ML estimates for known or invented materials

Calculations on 1L SnSe on an Ir(111) electrode with ML-r2SCAN+rVV10 with HSE06 band edges (remark: this method failed a lab check) yield an n-type barrier height of 0.77 eV.
With ML-r2SCAN, we obtain for amorphous Si64Al27O9 oxide (remark: a learned potential made the glass) a DC dielectric constant of 4.55.
Calculations on Nb(110)/Ti-terminated CaTiO3(010) with ML-r2SCAN+rVV10 with HSE06 band edges yield an n-type barrier height of 0.25 eV.
With an ML model of the study of a defect (r2SCAN+rVV10, against HSE06's band edges), we obtain for the S_i defect in InSb (P63mc) (remark: further charges may be stable) a ΔE_f of the defect at midgap under optimal growth conditions for its formation of 1.77 eV.